Within ML-DFT (r2SCAN), VZn6Ni6Ru3 [P-3m1] is found to have a formation energy of -0.1 eV/atom.

Zn16Ba16O31Se [Imm2] was studied in ML-HSEsol, where its formation energy equals -2.1 eV/atom.

Within ML-DFT (r2SCAN), Ba3HgNb2O9 [P-3m1] is found to have a formation energy of -2.8 eV/atom.

Si3GaP5 [P21] was studied in ML-r2SCAN+rVV10, where its formation energy equals -0.2 eV/atom.

Within ML-r2SCAN+U+rVV10, BiEuO4 [I41md] is found to have a formation energy of -1.9 eV/atom.

Within ML-DFT (r2SCAN), SrRuO3(O2) [C2/m] is found to have a formation energy of -1.4 eV/atom.

TiV11Mn8C4 [Cmmm] was studied in ML-DFT (r2SCAN), where its formation energy equals -0.3 eV/atom.

Y5Ru4As2P2O6 [I4/mmm] was studied in ML-DFT (r2SCAN), where its formation energy equals -2.4 eV/atom.

CsScAs2H2O4F4 [P-3] was studied in ML-DFT (r2SCAN), where its formation energy equals -2.3 eV/atom.

GaPd3 [I4/mmm] was studied in ML-DFT (r2SCAN), where its formation energy equals -0.4 eV/atom.

PdS2 [P21/c] was studied in ML-r2SCAN+rVV10, where its formation energy equals -0.3 eV/atom.

Within ML-DFT (r2SCAN), V15AgC8 [Cm] is found to have a formation energy of -0.4 eV/atom.